Predictions of a model fitted to DFT for materials that may not exist (not simulated directly).

compound & symmetry & case & method & remark & result \\
\hline
Ti5Os8Pt3 & Pm-3m & (100) surface & ML-r²SCAN+rVV10 & - & electron work function 4.6 eV \\
Rb2Ni(H2Mn2O7)2·2H2O & P-1 & - & ML-r²SCAN+U & without LO-TO splitting & highest Γ-point phonon frequency 3537 1/cm \\
Ti2NiSb & P63/mmc & neutral Sb vacancy, Sb-rich & ML-DFT-r2SCAN & - & ΔE$_{f}$ 3.6 eV \\
Fe$_{2}$Te$_{2}$Se & Imm2, #44 & - & ML-r²SCAN+rVV10 & - & average lattice thermal conductivity κ$_{L}$ at 300 K without isotope scattering (Boltzmann transport equation, r2SCAN) 4 W/(m·K) \\
SrSb$_{2}$Te$_{4}$ & R-3m, #166 & - & ML-r²SCAN and r²SCAN+rVV10 & - & low-frequency dielectric constant 63 \\
GaNi$_{8}$Hf$_{3}$ & R3m, #160 & - & ML-DFT-r2SCAN & - & formation enthalpy -0.5 eV/atom \\
ZrLu$_{2}$O$_{5}$ & Cmcm, #63 & N$_{O}$ & ML-r²SCAN with HSE06 band edges & further charges may be stable & (-/0) CTL above the VBM 2.0 eV \\
ordered CuIn$_{0.5}$Al$_{0.5}$Te$_{2}$ & I-42m, #121 & Mg$_{In}$ & ML-r²SCAN+rVV10 with HSE06 band edges & further charges may be stable & (-/0) CTL above the VBM 0.0 eV \\
Ba3In2P4 & C2/c & Ru on In's site & ML-r²SCAN+rVV10 with HSE06 band edges & further charges may be stable & (0/+) CTL above the VBM 0.6 eV \\
Y$_{2}$SrSe$_{4}$ & Fd-3m, #227 & Y–Sr exchange defect, charge: 0 & ML-DFT-r2SCAN & - & swap energy ΔE$_{swap}$ for two nearby atoms 1.0 eV \\
PtPdNi$_{7}$Cr$_{2}$Hf$_{4}$ & P-3m1, #164 & - & ML-DFT-r2SCAN & - & compression modulus 180 GPa \\
AlF$_{3}$(01−12) covered by Na(110) & - & - & ML-r²SCAN+rVV10 with HSE06 band edges & - & Schottky barrier Φ$_{n}$ 1.7 eV \\
BiKO$_{2}$ & R-3m, #166 & at 300 K & ML-r²SCAN+rVV10 & - & isotopically pure lattice thermal conductivity 4 W/(m·K) \\
Cr$_{2}$YC & Pm, #6 & - & ML-DFT-PBEsol & - & compression modulus 142 GPa \\
β-AlIn$_{0.25}$Ga$_{0.75}$O$_{3}$/β-Al$_{1.25}$In$_{0.5}$Ga$_{0.25}$O$_{3}$ on β-Al$_{0.75}$In$_{0.5}$Ga$_{0.75}$O$_{3}$(010) & - & - & an ML model of a dielectric-dependent hybrid+SOC & this method failed a lab check & conduction band discontinuity ΔE$_{c}$ (positive if higher in β-Al$_{1.25}$In$_{0.5}$Ga$_{0.25}$O$_{3}$) -0.2 eV \\
Sc2NiGePt & R3 & - & ML-DFT-r2SCAN & - & plasma frequency 1.9 eV \\
Nb$_{2}$Mn$_{2}$Dy$_{2}$Gd$_{2}$O$_{15}$ & P-1, #2 & - & ML-DFT-r2SCAN & - & effective mass (holes) 4 mₑ \\
CrNiRb$_{4}$O$_{8}$ & Cm, #8 & - & ML-r²SCAN+U & - & G-modulus 12 GPa \\
neodymium(III) tungstate & Pbcn, #60 & O$_{i}$ & ML-DFT-HSE06 & further charges may be stable; 4f levels left out & (0/+) CTL above the VBM 0.9 eV \\
β-Ga$_{2}$O$_{3}$/β-Al$_{0.75}$In$_{0.5}$Ga$_{0.75}$O$_{3}$ on β-Al$_{1.5}$Ga$_{0.5}$O$_{3}$(001) & - & - & an ML model of a dielectric-dependent hybrid+SOC & this method failed a lab check & valence band discontinuity ΔE$_{v}$ (positive if higher in β-Ga$_{2}$O$_{3}$) -0.2 eV \\
MoPt2Si3 on 6H-SiC(0001) & - & - & ML-r²SCAN with HSE06 band edges & this method failed a lab check & Schottky barrier Φ$_{n}$ 1.4 eV \\
TiC(100) contact to ML HfSe$_{2}$ & - & - & ML-r²SCAN+rVV10 & - & unrelaxed W$_{sep}$ 0.5 J/m^2 \\
AlSr$_{2}$CdO$_{4}$F & I4/mcm, #140 & - & ML-DFT-r2SCAN & - & optical permittivity ε$_{opt}$ 3.4 \\
Dy7Ta7Ti3PtC9 & R3m & - & ML-DFT-r2SCAN & - & G-modulus 81 GPa \\